R-3m NaTmS2(10-14) on P3221 SiO2(10-10) was studied in ML-r²SCAN+rVV10 (remark: this method failed a lab check), where its work of separation equals 1.46 J/m².
amorphous Ba16Mo12Si72 was studied in ML-r2SCAN (remark: a learned potential made the glass; the modulus is about 15% above a fully relaxed glass's), where its Young's modulus equals 67 GPa.
Within ML-r²SCAN+rVV10, Cu3Au(111) on C(001) (diamond structure) (remark: this method failed a lab check) is found to have a work of separation of 2.71 J/m².
amorphous Si51B34Zr10Ti5 oxide was studied in ML-r²SCAN+rVV10 (remark: a learned potential made the glass), where its Young's modulus equals 50.0 GPa.
Within ML-r²SCAN+rVV10, monoclinic Lu2SiO5(10-1) with a cubic ZnAl2O4(110) overlayer (remark: this method failed a lab check) is found to have a work of separation of 2.06 J/m².
a film of Ce(001) on Ti-terminated PbTiO3(100) was studied in ML-r²SCAN+rVV10 with HSE06 band edges, where its electron barrier equals 0.21 eV.
a film of Pt(001) on SnO2(110) was studied in ML-r²SCAN+rVV10 with HSE06 band edges, where its electron barrier equals 0.23 eV.
A neutral Ni vacancy in RbNi2Se3 (R-3m) (Ni-rich) was studied in ML-r2SCAN, where its defect formation energy equals 1.65 eV.
Within ML-r²SCAN+rVV10, orthorhombic SrSn(010) with a monoclinic CuAl(001) overlayer (remark: this method failed a lab check) is found to have a work of separation of 1.58 J/m².
Within ML-r2SCAN, monoclinic TiCo6Zn5 (#10) is found to have a shear modulus of 70 GPa.
amorphous Se71Si29 was studied in an ML model of a learned potential, where its density equals 3.12 g/cm³.
Within ML-r2SCAN, orthorhombic Ti2Pt8Si (#71) is found to have a plasma frequency of 2.89 eV.
The point defect V_Zn (q = 0) in orthorhombic Pt2ZnSi (#63) (Zn-rich regime) was studied in ML-r2SCAN, where its defect formation energy equals 1.41 eV.
The (201) surface plane of tetragonal Ta2Al (#140) was studied in ML-PBEsol, where its work function equals 4.34 eV.
NaGa4Sb4I (Pmn21) was studied in ML-r²SCAN+rVV10, where its predicted band gap equals 0.57 eV.
amorphous Ga34Te27S39 was studied in ML-r²SCAN+rVV10 (remark: a learned potential made the glass), where its Young's modulus equals 32.4 GPa.
The (310) surface of Bi2CrO6 (C2/c) was studied in ML-RPBE, where its adsorption energy of CO by RPBE equals -0.03 eV.
Within ML-r²SCAN+rVV10, amorphous Ta63Si22Ba15 oxynitride with 50% N (remark: a learned potential made the glass) is found to have a formation energy of -2.14 eV/atom.
rhombohedral CoCdTe2 (#166) was studied in ML-r²SCAN+rVV10, where its plasma frequency equals 2.56 eV.
monoclinic Sn2P2Se13 (#12) was studied in ML-r²SCAN and r²SCAN+rVV10, where its static permittivity equals 11.3.
Within ML-r2SCAN, Ca solute in Cu at 800 K is found to have a free energy of segregation to grain boundaries of -1.33 eV.
A neutral O vacancy in FeIn2TiO6 (P1) (O-rich) was studied in ML-r²SCAN+rVV10, where its defect formation energy equals 4.32 eV.
Within ML-r2SCAN, a dilute Mn solute in Sr (Im-3m) is found to have a heat of solution from its element of 0.94 eV.
Within an ML model of the study of adsorption in HSE06+D4 (starting from r²SCAN's structures), the (110) surface of W3MnRh4 (Pmm2) is found to have an adsorption energy of O by HSE06+D4 of -1.64 eV.
Within ML-HSE06 + spin-orbit coupling, the Ga0.75In0.25As/Ga0.6875In0.3125As heterojunction (substrate: GaAs0.125P0.875(001)) (remark: this method failed a lab check) is found to have a hole barrier from the first layer into the second of -0.02 eV.
tetragonal Ba14PrNi3Ge9Pd35 (#107) was studied in ML-r2SCAN (remark: 4f levels left out), where its predicted band gap equals 0.00 eV.
Within ML-r2SCAN, monoclinic Y2RhSn2 (#12) is found to have a predicted band gap of 0.00 eV.
Ti on Al's site in InAlAs2 (R3m) was studied in ML-DD-RSH-CAM (remark: further charges may be stable), where its transition level above valence band (+1/0) equals 0.28 eV.
A neutral N vacancy in Fe3PtN (Pm-3m) (N-rich) was studied in ML-r2SCAN, where its defect formation energy equals 0.76 eV.
Within ML-r2SCAN, monoclinic Sc3AlInFe2Co3 (#12) is found to have a plasma frequency of 2.19 eV.
anti-K2NiF4-type Ca4Bi2O(001) with a face-centered cubic Pt(100) overlayer was studied in ML-r²SCAN+rVV10 (remark: this method failed a lab check), where its work of separation equals 2.36 J/m².
Within ML-HSE06, the (210) surface of Ba2InF7 (Pnma) (from the bulk band edges) is found to have an ionization energy of 9.55 eV.